Learned estimates of DFT results for known or invented materials (not first-principles results)

According to ML-r²SCAN, PrSiB3 (space group Cmmm) has an elastic anisotropy index Aᵁ of 0.252. At the ML-r²SCAN level, LaBi2O4Br (space group P4/mmm) shows an elastic anisotropy index Aᵁ of 1.91. At the ML-r²SCAN level, YHf2VO8 (space group I222) shows an elastic anisotropy index Aᵁ of 3.6. According to ML-r2SCAN+rVV10, C6H6Cl2TlNO3S (space group P21/c) has an elastic anisotropy index Aᵁ of 2.53.